The following values are all machine-learning estimates of the named functional's results, rather than calculations or measurements. Some random noise has been added.

Here the pair binding energy for CeO2 (Fm-3m) with P substituting for O sitting right next to the Cu-on-Ce substitution (remark: all defects neutral) is given by ML-estimated HSE06 as 4.88 eV.
With the ML-estimated HSE06 functional, the binding energy (drop in energy from two distant neutral defects to one neutral pair) for P at a site normally held by O with the Co_i defect as its nearest neighbour in anatase TiO2 works out to 2.63 eV.
The short answer is that the ML-estimated HSE06 pair binding energy for the O monovacancy directly beside substitutional Ca on the Mg site in MgO (Fm-3m) (remark: all defects neutral) is 0.7 eV.
Property: binding energy (separated minus paired, all defects neutral); system: Mo at a site normally held by Ti in the first coordination shell of substitutional La on the Sr site in SrTiO3; ML-estimated HSE06 value: 2.24 eV.
Estimated neutral-pair binding energy for substitutional Pt on the Te site immediately neighbouring a vacancy left by a missing Te atom in monolayer MoTe2 (ML-estimated HSE06): 1.2 eV.
